Surrogate-model predictions

monoclinic HfO2, P_O substitutional defect as a nearest neighbour of the Na-on-Hf substitution; ML-estimated HSE06; neutral complex dissociation energy: 6.62 eV